Properties predicted by machine learning for known or invented materials (not first-principles results).

Within ML-r2SCAN+rVV10, tetragonal MgF2(101) on top of α-Zn2SiO4(12-3-1), coincidence cell 2 (remark: this method failed a lab check) is found to have an ideal work of separation of 1.1 J m-2.
tetragonal BaTiO3(100) on top of tetragonal AlInP2(100) [zincblende (110)] was studied in ML-r2SCAN+rVV10 (remark: this method failed a lab check), where its ideal work of separation equals 1.1 J m-2.
Within ML-r2SCAN+rVV10, orthorhombic PtGe2(110) on top of tetragonal ZnSnP2(110) (remark: this method failed a lab check) is found to have an ideal work of separation of 1.3 J m-2.
P63mc MgTe(11-20) on Pnna GeAsSe(001) was studied in ML-r2SCAN+rVV10 (remark: this method failed a lab check), where its ideal work of separation equals 0.2 J m-2.
Within ML-r2SCAN+rVV10, rhombohedral RbHoS2(10-14) on top of trigonal BaZnO2(10-12), coincidence cell 2 (remark: this method failed a lab check) is found to have an ideal work of separation of 1.2 J m-2.
orthorhombic PtSi(100) on top of β′-TaRu(101) was studied in ML-r2SCAN+rVV10 (remark: this method failed a lab check), where its ideal work of separation equals 3.9 J m-2.
Within ML-r2SCAN+rVV10, hexagonal YB2(11-20) on top of rhombohedral NaTmS2(0001) (remark: this method failed a lab check) is found to have an ideal work of separation of 0.8 J m-2.
Within ML-r2SCAN+rVV10, Pm-3m LaSn3(100) on P-3m1 HfS2(0001) (remark: this method failed a lab check) is found to have an ideal work of separation of 0.9 J m-2.